Estimated by a model fitted to DFT

Calculations on C on Si's site next to Sc on C's site in 4H-SiC with ML-HSE06 (remark: shallow levels aren't counted) yield a thermodynamic charge transition level (0/-1) from the valence band of 2.01 eV.
Calculations on substitutional K on the Hf site next to Ag substituting for Hf in monoclinic HfO2 (P21/c) with surrogate HSE06 (remark: shallow levels aren't counted) yield a position of the -1/-2 level above the VBM of 1.28 eV.